Formula	Symmetry	Functional	Absorption threshold for vertical transitions at α = 10 μm⁻¹ [eV]
Fe2AsPO8	P312, no. 149	ML-r²SCAN+U shifted to the HSE06 gap	4.00
C10H11BrO3	Cc, no. 9	ML-r²SCAN+rVV10 shifted to the HSE06 gap	4.65
Hf3ThNp2Mn6N12	P-1	ML-r²SCAN shifted to the HSE06 gap	1.98
C5H4SrN2O5	P-1, no. 2	ML-r²SCAN+rVV10 shifted to the HSE06 gap	4.95
Rb2(N3)I	P4/mbm, no. 127	ML-r²SCAN+rVV10 shifted to the HSE06 gap	5.81
TlInGeF8	P4_22_12, no. 94	ML-r²SCAN shifted to the HSE06 gap	6.41
Ag3BiTe3	Pmmn, no. 59	ML-r²SCAN shifted to the HSE06 gap with spin–orbit coupling	1.04
Bi2MgSiO6	P2_1/c, no. 14	ML-r²SCAN shifted to the HSE06 gap with spin–orbit coupling	3.71